Machine-learning estimates, not calculations

We ran ML-estimated HSE06 hybrid DFT on a complex of interstitial chlorine and silver at a substitutional site in silicon (remark: shallow levels aren't counted) and found that its charge-state transition level (+/0) under the CBM is 0.76 eV. When diffusion of the Y_C-Va_C complex in 4H-silicon carbide (charge state +1) is calculated with ML-estimated r2SCAN meta-GGA, the migration barrier is 6.08 eV. When a complex of substitutional zinc on the zirconium site and substitutional niobium on the zirconium site in monoclinic zirconium oxide is calculated with ML-predicted HSE06 hybrid DFT (remark: shallow levels aren't counted), the charge-state transition level (2−/3−) referenced to the VBM is 4.82 eV. When a complex of substitutional gallium on the hafnium site and substitutional calcium on the zirconium site in ordered Hf0.5Zr0.5O2 in #7 (an ordered alloy) is calculated with ML-estimated HSE06 hybrid DFT (remark: shallow levels aren't counted), the charge-state transition level (+/0) under the CBM is 4.85 eV. When a complex of interstitial beryllium and substitutional lanthanum on the hafnium site in monoclinic hafnium dioxide in #14 is calculated with ML-estimated HSE06 hybrid DFT (remark: shallow levels aren't counted), the charge-state transition level (−/3−) referenced to the VBM is 5.66 eV. We ran surrogate r2SCAN meta-GGA on diffusion of the Cu_Be-Va_Be complex in wurtzite beryllia (charge state -3) and found that its migration barrier is 1.74 eV. We ran estimated HSE06 hybrid DFT on a complex of substitutional beryllium on the indium site and substitutional aluminum on the indium site in c-indium sesquioxide and found that its pairing energy (Al_In[0] + Be_In[0] ⇌ (Al_In-Be_In)[0], positive if bound) is 0.15 eV. We ran ML-predicted HSE06 hybrid DFT on a complex of substitutional zirconium on the silicon site and substitutional sodium on the silicon site in quartz (silicon dioxide) in #154 and found that its pairing energy (Fermi level in the middle of the gap, positive if bound) is 0.67 eV. When Mg on Ga's site next to interstitial Cl in β-Ga2O3 in C2/m is calculated with surrogate HSE06 hybrid DFT (remark: shallow levels aren't counted), the charge-state transition level (+/0) referenced to the VBM is 0.58 eV. When a complex of substitutional fluorine on the arsenic site and an arsenic-on-gallium antisite in gallium(III) arsenide is calculated with estimated HSE06 hybrid DFT, the pairing energy (As_Ga[+] + F_As[+] ⇌ (As_Ga-F_As)[2+], positive if bound) is 1.53 eV. We ran estimated HSE06 hybrid DFT on a complex of substitutional fluorine on the sulfur site and substitutional chlorine on the sulfur site in molybdenite (molybdenum(IV) sulfide) in #194 (remark: shallow levels aren't counted) and found that its charge-state transition level (+/0) referenced to the VBM is 0.62 eV. We ran estimated HSE06 hybrid DFT on a complex of substitutional zirconium on the aluminum site and substitutional selenium on the nitrogen site in aluminum nitride (remark: shallow levels aren't counted) and found that its charge-state transition level (2+/+) referenced to the VBM is 3.56 eV.